| Compound | Space group | System | Method | Remark | Result |
|---|---|---|---|---|---|
| baddeleyite-type ZrO$_{2}$(001) with a Cu(111) overlayer | - | - | ML-r2SCAN+rVV10 | this method failed a lab check | work of separation 1.07 J/m² |
| (0 0 1) La$_{4}$RhPt surface | P2$_{1}$/m, no. 11 | - | ML-DFT-r2SCAN | - | work function 2.57 eV |
| Al4SbAs3 | P-43m | interstitial As, in the growth that favours it most | ML-r2SCAN+rVV10 with HSE06 band edges | further charges may be stable | formation energy with Fermi level in mid gap 3.68 eV |
| Zr$_{4}$GaAg | P4/mmm, no. 123 | - | ML-DFT-r2SCAN | - | shear modulus 43.3 GPa |
| Ru$_{2}$PdGa$_{3}$ | Cmmm, no. 65 | - | ML-DFT-r2SCAN | - | formation energy -0.49 eV/atom |
| Mn | Im-3m, no. 229 | dilute Sn solute | ML-DFT-r2SCAN | - | heat of solution from its element 0.02 eV |
| (1 1 0) LaMgPt$_{4}$ surface | F-43m, no. 216 | - | ML-DFT-r2SCAN | - | surface energy 1.35 J/m2 |
| LaGa$_{3}$O$_{6}$ | I-4m2, no. 119 | - | ML-DFT-r2SCAN | - | shear modulus 44.2 GPa |